crystal, symmetry, functional, constringence
N₂₄H₁₆O₄, C2, ML-r2SCAN+rVV10 shifted to the HSE06 gap, 33.3